compound & space group & system & functional & remark & result \\
\hline
Ba2Al3CuSn & P4mm & - & ML-r2SCAN & without LO-TO splitting & highest zone-center phonon 289 cm-1 \\
CsBS$_2$ & R$\bar{3}$c & (0001) surface, from the bulk band edges & ML-r2SCAN+rVV10 & - & ionization potential 5.0 eV \\